Output of a DFT surrogate for real and hypothetical materials (not calculations)

Crystal, Space group, Functional, Cohesive energy E_c [eV/atom]
Ca3Al, P4/mmm, ML-r²SCAN, 2.57
LuAlSeS₂, R3m, ML-r²SCAN, 4.94
LaYCu2SnSi, P3m1, ML-r²SCAN, 4.63
K2GeP2, Ibam, ML-r²SCAN, 2.97
Cs₂Rb₄Te₃S₁₂, Pbcn, ML-r²SCAN+rVV10, 3.11
Rb₂YNpS₄, P2/m, ML-r²SCAN+rVV10, 4.95
Ca₃Y₉Al₄Si₁₂, Cmcm, ML-r²SCAN, 4.79
RuCd, Fd3̄m, ML-r²SCAN, 3.46
YScNiRh, F-43m, ML-r²SCAN, 5.19
Sc₂Rh₁₂Ga₇, P6̄, ML-r²SCAN, 5.14
Ta₂PdSe₂O₄, C2/m, ML-r²SCAN+rVV10, 6.21
CuIr(PO₄)₂, P1̄, ML-r²SCAN, 5.02
ZrIn₄C₄, P3̄m1, ML-r²SCAN, 4.83
LuRa₂CuAs₂, P6̄m2, ML-r²SCAN, 3.79
Ti₂Co₄GaAl, P4/mmm, ML-r²SCAN, 4.88
Zr₃Nb₂Co₂Si₂, P2₁/m, ML-r²SCAN, 5.94
Ba₇Si₃N₂, Cmmm, ML-r²SCAN, 3.64
CoCu₅, P6̄2m, ML-r²SCAN, 3.91
Ca₆Y₁₅Al₂CuB, P6₃/mmc, ML-r²SCAN, 3.75
LiIrCu, C2/m, ML-r²SCAN, 4.36
Bi₅PdZn₂, I4/mmm, ML-r²SCAN, 2.31
HfTi₃Ir₃Ru₉, Cmm2, ML-r²SCAN, 6.61
Ir2PdAu, Pmmm, ML-r²SCAN, 5.27
La₅SnBi₂, Pbam, ML-r²SCAN+rVV10, 4.70